Machine-learning estimates (not first-principles results):

Calculations on a neutral vacant Ti site in TiV4N4 (space group I4/m, no. 87) (titanium-rich environment) with ML-r²SCAN yield a ΔE_f of 3.28 eV.
With ML-HSE06 + SOC, we obtain for In0.5Ga0.5P/In0.8125Al0.1875P on InAs(110) (remark: this method failed a lab check) a conduction-band offset (In0.8125Al0.1875P minus In0.5Ga0.5P) of 0.22 eV.
With ML-r²SCAN, we obtain for Zn3Sc2La (space group P4/mmm, no. 123) a ΔH_f of -0.34 eV/atom.
With ML-r²SCAN+rVV10, we obtain for Pm-3m LaCd(110) on Pnma NdGaO3(110) (remark: this method failed a lab check) an interface separation energy of 2.34 J/m^2.
Calculations on CdBeLiNaPN (space group P4/nmm, no. 129) (temperature: 300) with ML-r²SCAN yield an isotropic average of the lattice thermal conductivity tensor at 300 K without isotopic disorder (phonon Boltzmann equation, r2SCAN meta-GGA) of 4.2 W/(m K).
Calculations on CrSrO4 (space group I4_1/amd, no. 141) with ML-r²SCAN+rVV10 yield a G-modulus of 24.2 GPa.
Calculations on the (Bi_Ac + Ac_Bi) defect complex in BiAc8P3O8 (space group P6_3/mmc, no. 194) (charge: 0) with ML-r²SCAN yield an energy cost of swapping two nearby atoms of 5.36 eV.
Calculations on C2/m CuAl(001) on Pmn21 Cu3PSe4(010) with ML-r²SCAN+rVV10 (remark: this method failed a lab check) yield an interface separation energy of 1.49 J/m^2.
Calculations on a neutral vacant S site in MgHgS2 (space group I-42d, no. 122) (sulfur-rich environment) with ML-r²SCANh yield a ΔE_f of 2.39 eV.
Calculations on amorphous Y0.86Hf0.1Ti0.04O1.57 with ML-r²SCAN+rVV10 (remark: a learned potential made the glass) yield a mass density ρ_m of 5.55 g/cc.
With ML-r²SCAN, we obtain for the YGe3SbRu3O16(110) surface (space group P4mm, no. 99) (from the bulk band edges) an ionization potential (IP) of 6.32 eV.
Calculations on the orthorhombic BiTi8O7(010)/ferroelectric orthorhombic ZrO2(100) contact with ML-r²SCAN+rVV10 with HSE06 band edges (remark: this method failed a lab check) yield a Schottky barrier height for electrons of 1.05 eV.
Calculations on the interface of Al0.125Ga0.875As0.9375P0.0625 with In0.6875Ga0.3125As0.6875Sb0.3125, strained to GaAs (001) with ML-HSE06 + SOC (remark: this method failed a lab check) yield a valence-band offset (Al0.125Ga0.875As0.9375P0.0625 minus In0.6875Ga0.3125As0.6875Sb0.3125) of -0.80 eV.
Calculations on the (331) surface of Y2Ge2O7 (space group Fd-3m) with ML-r²SCAN yield an ionization potential (IP) of 5.93 eV.
With ML-r²SCAN, we obtain for Th9Ni2SnO14 (space group Fmmm) (remark: without LO-TO splitting) a highest phonon wavenumber at q = 0 (without LO–TO splitting) of 568 1/cm.
With ML-r²SCAN+rVV10 with HSE06 band edges, we obtain for the orthorhombic HfSi2(021)/hexagonal MoTe2(0001) contact (remark: this method failed a lab check) a Schottky barrier height for electrons of 0.54 eV.
With ML-r²SCAN, we obtain for Y2Al3Co2Si6Ni8 (space group Pmm2, no. 25) a plasma energy ħω_p of 3.24 eV.
Calculations on a neutral vacant Zr site in FeB-type ZrGe (zirconium-rich environment) with ML-r²SCAN yield a ΔE_f of 3.20 eV.
With ML-HSE, we obtain for SbAs3Se6 (space group P2_1/m, no. 11) an estimated electronic band gap of 0.97 eV.
Calculations on antisite Au on the In sublattice in InAu3O6 (space group P-1, no. 2) with ML-r²SCAN with HSE06 band edges (remark: further charges may be stable) yield a (+/0) level relative to the valence band maximum of 0.82 eV.
Calculations on Fd-3m Si(110) on F-43m YPtSb(110) with ML-r²SCAN+rVV10 with HSE06 band edges yield a valence-band offset (Si minus YPtSb) of -0.64 eV.
With ML-r²SCAN, we obtain for a neutral vacant Mn site in AuMn (space group Pm-3m, no. 221) (manganese-rich environment) a ΔE_f of 1.10 eV.
Calculations on Cu(001) on Mo2C(101) (ζ-Fe2N structure) with ML-r²SCAN+rVV10 (remark: this method failed a lab check) yield a work of interfacial separation per unit area of 3.38 J/m^2.
Calculations on MgTl4Sn2HgTe8 (space group P-1) with ML-r²SCAN+rVV10 yield an isotropic average of the lattice thermal conductivity tensor at 300 K without isotopic disorder (phonon Boltzmann equation, r2SCAN meta-GGA) of 0.255 W/(m K).
Calculations on the interface of AlGaSb (93.75% Al) with Hg0.25Zn0.75S0.0625Se0.0625Te0.875, strained to InP (001) with ML-HSE06 + SOC (remark: this method failed a lab check) yield a valence-band offset (Al0.9375Ga0.0625Sb minus Hg0.25Zn0.75S0.0625Se0.0625Te0.875) of 0.31 eV.
Calculations on the hexagonal Ta2GaC(0001)/rhombohedral RbYS2(10-14) contact with ML-r²SCAN+rVV10 with HSE06 band edges (remark: this method failed a lab check) yield a Schottky barrier height for electrons of 0.32 eV.
Calculations on hexagonal BaAgP(10-10)/cubic Si(100) with ML-r²SCAN+rVV10 with HSE06 band edges yield a valence-band offset (BaAgP minus Si) of 0.38 eV.
Calculations on amorphous Ag25Ge13S37Te25 with ML-r²SCAN+rVV10 (remark: a learned potential made the glass) yield a ΔE_f of -0.09 eV/atom.
With ML-r²SCAN, we obtain for GaW5Zr4 (space group P4/mmm, no. 123) an estimated electronic band gap of 0.00 eV.
Calculations on Mn5W2VB2 (space group P4/mbm, no. 127) with ML-r²SCAN yield a G-modulus of 157 GPa.
Calculations on the (010) surface of MgBeGa4C4 (space group Cm) with ML-r²SCAN+rVV10 yield an ionization potential (IP) of 4.58 eV.
With ML-r²SCAN, we obtain for AgSn2Te3 (space group P-3m1) a compression modulus of 49.7 GPa.